Neural-network predictions for known or invented materials (not first-principles results)

ML-r2SCAN+rVV10 shifted to the HSE06 gap run on tetragonal Cs3Ge2H7 [I4/mmm] finished: direct absorption at 589 nm = 0.2 per μm
ML-r2SCAN shifted to the HSE06 gap run on orthorhombic barium copper nitride BaCuN [Pnma] finished: direct absorption at 589 nm = 17.8 per μm
ML-r2SCAN+U shifted to the HSE06 gap run on monoclinic lithium barium fluoride Li2Ba3F8 [C2/m] finished: direct absorption at 589 nm = 0.0 per μm
ML-r2SCAN shifted to the HSE06 gap+SOC run on RbKSnPb [Ama2] finished: direct absorption at 589 nm = 51.0 per μm
ML-r2SCAN+rVV10 shifted to the HSE06 gap run on monoclinic rubidium magnesium indium arsenide RbMgInAs2 [Pm] finished: direct absorption at 589 nm = 6.7 per μm
ML-r2SCAN+rVV10 shifted to the HSE06 gap run on monoclinic sodium thulium scandium telluride Na2TmScTe4 [C2/m] finished: direct absorption at 589 nm = 0.1 per μm
ML-r2SCAN+rVV10 shifted to the HSE06 gap run on RbICl [I4/mmm] finished: direct absorption at 589 nm = 0.0 per μm
ML-r2SCAN shifted to the HSE06 gap run on rhombohedral TbZnAsO [R-3m] finished: direct absorption at 589 nm = 0.4 per μm
ML-r2SCAN+rVV10 shifted to the HSE06 gap run on orthorhombic thallium sodium niobium telluride TlNa2NbTe4 [Pna21] finished: direct absorption at 589 nm = 9.9 per μm
ML-r2SCAN shifted to the HSE06 gap run on Rb2NaFeH6 [P-3m1] finished: direct absorption at 589 nm = 0.0 per μm
ML-r2SCAN+rVV10 shifted to the HSE06 gap run on rhombohedral Cs3Tl4In6Sn2I17 [R3] finished: direct absorption at 589 nm = 0.1 per μm
ML-r2SCAN shifted to the HSE06 gap+SOC run on KTl2GaI4 [P2/m] finished: direct absorption at 589 nm = 0.2 per μm
ML-r2SCAN+rVV10 shifted to the HSE06 gap run on orthorhombic LaReO4(CO3) [Iba2] finished: direct absorption at 589 nm = 0.0 per μm
ML-r2SCAN+rVV10 shifted to the HSE06 gap run on triclinic C28H34Cl4Ag2N4O2 [P1] finished: direct absorption at 589 nm = 0.0 per μm
ML-r2SCAN+rVV10 shifted to the HSE06 gap run on monoclinic Li2BiAsSe4 [P2/m] finished: direct absorption at 589 nm = 9.3 per μm
ML-r2SCAN+rVV10 shifted to the HSE06 gap run on tetragonal Sr8Sb5I [I-4] finished: direct absorption at 589 nm = 5.7 per μm
ML-r2SCAN+U shifted to the HSE06 gap run on orthorhombic ordered Na0.5Li0.5ScSi2O6 [P212121] finished: direct absorption at 589 nm = 0.0 per μm
ML-r2SCAN shifted to the HSE06 gap run on Ba4Sr4PHAu3N3 [R3] finished: direct absorption at 589 nm = 20.2 per μm
ML-r2SCAN+rVV10 shifted to the HSE06 gap run on Ag2InGaS2Se2 [C2] finished: direct absorption at 589 nm = 4.9 per μm
ML-r2SCAN+rVV10 shifted to the HSE06 gap run on orthorhombic rubidium gold selenide RbAuSe [Cmcm] finished: direct absorption at 589 nm = 0.0 per μm
ML-r2SCAN+rVV10 shifted to the HSE06 gap run on Y6LiCl10 [P212121] finished: direct absorption at 589 nm = 17.2 per μm
ML-r2SCAN+rVV10 shifted to the HSE06 gap run on monoclinic C10H8Ag3ClN2O4S2 [C2/c] finished: direct absorption at 589 nm = 0.0 per μm
ML-r2SCAN shifted to the HSE06 gap run on KAlF4 [P4/mmm] finished: direct absorption at 589 nm = 0.0 per μm
ML-r2SCAN shifted to the HSE06 gap run on orthorhombic Li2CaH3F [Immm] finished: direct absorption at 589 nm = 0.0 per μm